Within ML-r2SCAN+rVV10, melt-quenched amorphous Sb9Ge9S72Se10 (remark: a learned potential made the glass) is found to have a volumetric mass density of 2.9 g/cc.
Co9Ti3Si16Y2O50 (space group Cm) was studied in ML-r2SCAN+U+rVV10, where its shear modulus of elasticity equals 42 GPa.
Within ML-r2SCAN+rVV10, Te26H36I2N4O6 (space group P-1) is found to have a formation energy from the elements of -0.3 eV/atom.
The (101) face of CoAl4B2O10 (space group P21/c) was studied in ML-r2SCAN+U, where its ionization potential equals 6.1 eV.